Neural-network predictions for materials that may not exist

| crystal | symmetry | system | theory | remark | result |
|---|---|---|---|---|---|
| La₈IrPt₂C | P2/m | - | ML-r²SCAN | without LO-TO splitting | top optical phonon 223 cm-1 |
| Sr₃Ca deposited on zirconia | - | - | ML-r²SCAN | a learned potential made the glass; this method failed a lab check | effective work function 3.5 eV |
| HoTl(100) (Pm3̄m) on a copper(100) (Fm3̄m) substrate, fit 2 | - | - | ML-r2SCAN+rVV10 | this method failed a lab check | work of separation 3.0 J/m² |
| a-La₂O₃-SnO₂-SrO (molar ratio 31.6:50:18.4) | - | - | ML-r2SCAN with HSE06's shift | a learned potential made the glass; this method failed a lab check | predicted Tauc gap 3.9 eV |
| Mg₂Zn₃SeO₄ | I4̄m2 | V_Mg, optimal growth conditions for forming the defect | ML-r2SCAN with HSE06 band edges | further charges may be stable | formation energy with Fermi level in mid gap 3.0 eV |
| TmMoO₄F | C2/m | N_O | ML-r2SCAN with HSE06 band edges | further charges may be stable; 4f levels left out | transition level above valence band (+1/0) 1.8 eV |
| BaHf0.25Ti0.75O3/PbSnO3 on LaScO3(001) | - | - | an ML model of a dielectric-dependent hybrid + SOC | this method failed a lab check | hole barrier from the first layer into the second -0.4 eV |
| Ba₅Sr₄Hf₆TiO₂₃ | I4/mmm | - | ML-r²SCAN | - | mean electron mass 1.0 m_e |